# Values estimated by a neural network for known or invented materials

formula, space group, theory, remark, estimated spin-orbit-corrected direct band-gap energy [eV]
Fr2TlLuF6, Fm-3m, ML-HSE, -, 5.81
Na3 Nb1 Te4, P-43m, ML-HSE, -, 2.10
Bi1 Rb1 S3 Sr1, P21/m, ML-r2SCAN+rVV10, -, 1.65
Br2 O1 Ta1, C2/m, ML-r2SCAN+rVV10, -, 1.34
Ca1 Cl11 La1 Na1 Rb5, P21/m, ML-r2SCAN+rVV10, -, 5.14
F2 O1 Pd2, I41/amd, ML-r²SCAN, -, 1.31
Mg30 O32 Ti1 V1, P4/mmm, ML-GW (G0W0@r2SCAN), -, 3.02
Bi2 O15 S3 Zn15, Cmc21, ML-r²SCAN, -, 1.78
Ca1 Cr2 Mg1 O12 S2, P21/m, ML-HSE, -, 4.20
Cl2 Cs2 I4 Zr1, C2/m, ML-r2SCAN+rVV10, -, 2.01
S2PI, R-3m, ML-r2SCAN+rVV10, -, 1.56
Al1 Cs2 F6 Na1, Fm-3m, ML-HSE, -, 8.91
Ba1 Br6 O18 Zr1, P-1, ML-HSE, -, 5.29
Br2 Rb1, I4/mmm, ML-r2SCAN+rVV10, -, 1.92
Al2 S1 Se4 Zn2, P-3m1, ML-HSE, -, 1.83
Cd3 Er3 In1 S10 Sn1, P63, ML-r²SCAN, 4f levels left out, 1.69